Rough figures, taken from calculations and perturbed at random

At the approximate HSE level, Cl on C's site next to Ti on Si's site in 4H-SiC (P63mc) shows a trap level Et − Ev (+/0) of 2.89 eV.